Estimates for ideal, clean interfaces

{"compound": "MnSb(10-10) (P63/mmc) on a Co2Si(001) (Pnma) substrate", "method": "ML-predicted r2SCAN+rVV10", "ideal work of separation (W_sep) [J m⁻²]": 2.56}
{"compound": "HfSi2(010) (Cmcm) on a ZrO2(100) (P42/nmc) substrate", "method": "ML-predicted r2SCAN+rVV10", "remark": "this method failed a lab check: work of separation", "ideal work of separation (W_sep) [J m⁻²]": 2.67}
{"compound": "Ti(10-10) (P63/mmc) on a Ni(110) (Fm-3m) substrate", "method": "ML-predicted r2SCAN+rVV10", "ideal work of separation (W_sep) [J m⁻²]": 5.68}
{"compound": "P4mm BaTiO3(110) on I41/amd Mg2NF(101)", "method": "ML-predicted r2SCAN+rVV10", "ideal work of separation (W_sep) [J m⁻²]": 1.1}
{"compound": "MgAu(111) (Pm-3m) on a HfS2(0001) (P-3m1) substrate", "method": "ML-predicted r2SCAN+rVV10", "remark": "this method failed a lab check: work of separation", "ideal work of separation (W_sep) [J m⁻²]": 0.86}
{"compound": "Cmcm YGe3(010) on I41md NbAs(001)", "method": "ML-predicted r2SCAN+rVV10", "ideal work of separation (W_sep) [J m⁻²]": 4.21}
{"compound": "CaMg2Sb2(0001) (P-3m1) on a Ge(110) (Fd-3m) substrate", "method": "ML-predicted r2SCAN+rVV10", "ideal work of separation (W_sep) [J m⁻²]": 0.94}
{"compound": "Ir3Si4(100) (Pnma) on an Al(100) (Fm-3m) substrate", "method": "ML-predicted r2SCAN+rVV10", "ideal work of separation (W_sep) [J m⁻²]": 2.72}
{"compound": "MnIr(110) (P4/mmm) on a CuBSe2(103) (I-42d) substrate", "method": "ML-predicted r2SCAN+rVV10", "remark": "this method failed a lab check: work of separation", "ideal work of separation (W_sep) [J m⁻²]": 2.11}
{"compound": "ScPt(110) (Pm-3m) on an YZn(110) (Pm-3m) substrate", "method": "ML-predicted r2SCAN+rVV10", "ideal work of separation (W_sep) [J m⁻²]": 2.33}
{"compound": "MgH2(100) (P42/mnm) on a ZnSe(110) (F-43m) substrate", "method": "ML-predicted r2SCAN+rVV10", "ideal work of separation (W_sep) [J m⁻²]": 0.64}
{"compound": "Si2N2O(110) (Cmc21) on a Zn2PN3(100) (Cmc21) substrate", "method": "ML-predicted r2SCAN+rVV10", "ideal work of separation (W_sep) [J m⁻²]": 2.7}
{"compound": "Pm-3m HoTl(110) on Pm-3n Nb3Ge(110)", "method": "ML-predicted r2SCAN+rVV10", "ideal work of separation (W_sep) [J m⁻²]": 3.16}
{"compound": "RbLuS2(10-14) (R-3m) on an AgAlTe2(110) (I-42d) substrate", "method": "ML-predicted r2SCAN+rVV10", "ideal work of separation (W_sep) [J m⁻²]": 0.46}
{"compound": "Pt5Se4(001) (P21/c) on a Rb2O(110) (Fm-3m) substrate", "method": "ML-predicted r2SCAN+rVV10", "remark": "this method failed a lab check: work of separation", "ideal work of separation (W_sep) [J m⁻²]": 1.13}
{"compound": "AlAs(100) (F-43m) on a SrHfO3(010) (Pnma) substrate", "method": "ML-predicted r2SCAN+rVV10", "ideal work of separation (W_sep) [J m⁻²]": 1.87}
{"compound": "Pd16S7(110) (I-43m) on a Pb(110) (Fm-3m) substrate", "method": "ML-predicted r2SCAN+rVV10", "ideal work of separation (W_sep) [J m⁻²]": 2.21}
{"compound": "ZrSiS(001) (P4/nmm) on a ScF3(100) (Pm-3m) substrate", "method": "ML-predicted r2SCAN+rVV10", "remark": "this method failed a lab check: work of separation", "ideal work of separation (W_sep) [J m⁻²]": 0.61}
{"compound": "Te2SO7(110) (Pmn21) on a FeF2(101) (P42/mnm) substrate", "method": "ML-predicted r2SCAN+rVV10", "ideal work of separation (W_sep) [J m⁻²]": 0.86}
{"compound": "Pnma NiGe(101) on Pm-3m TlBr(110)", "method": "ML-predicted r2SCAN+rVV10", "remark": "this method failed a lab check: work of separation", "ideal work of separation (W_sep) [J m⁻²]": 0.87}
{"compound": "AgMg(110)/K-terminated KMgF3(001) interface", "method": "ML-predicted r2SCAN+rVV10", "remark": "this method failed a lab check: a work of adhesion's change between two substrates", "separation work [J m⁻²]": 0.32}
{"compound": "Al(111)/tungsten carbide-structured TaN(10−10) interface", "method": "ML-predicted r2SCAN+rVV10", "remark": "this method has passed no lab check, and failed one on pairs that react", "separation work [J m⁻²]": 1.79}
{"compound": "TaN(100) (Fm-3m) on a ZrSiO4(110) (I41/amd) substrate", "method": "ML-predicted r2SCAN+rVV10", "remark": "this method failed a lab check: work of separation", "ideal work of separation (W_sep) [J m⁻²]": 1.43}
{"compound": "WB(112) (I41/amd) on a Ni3P(100) (I-4) substrate", "method": "ML-predicted r2SCAN+rVV10", "ideal work of separation (W_sep) [J m⁻²]": 4.56}